Approximate values: calculated results with some random noise added.

The transition level ε(1-/3-) measured down from the CBM that approximate HSE06 assigns to a pair made of Sr substituting for Zr and Ga substituting for Zr (Sr$_{Zr}$–Ga$_{Zr}$) in monoclinic ZrO$_{2}$ (remark: the host may rearrange around Ga_Zr–Sr_Zr(-1)) is about 3.47 eV.
Evaluating the activation barrier for 3D migration (upper bound) for H migration by the interstitial mechanism in MoS2 (P63/mmc, bulk 2H, charge -1) with approximate r2SCAN gives about 1.1 eV.
With the approximate r2SCAN+rVV10 functional, the work of separation (WoS) for PbSe(100) on a BaAl$_{2}$Te$_{4}$(100) substrate works out to 0.1 J/m².
For a-Ti$_{0.62}$Si$_{0.38}$/Si contact sample #2 with Si-site Sn in the film (site #8, neighbors 8 × Ti, 1 × Si), approximate r2SCAN (VASP, relaxed, spin orbit: False) gives the electron Schottky barrier shift Δφ$_{Bn}$ as -0.03 eV.
